Surrogate-model predictions

orthorhombic YSi(010)/cubic PbS(110) interface by ML-estimated r2SCAN+rVV10 (remark: this method failed a lab check: work of separation) → work of separation 1.5 J/m²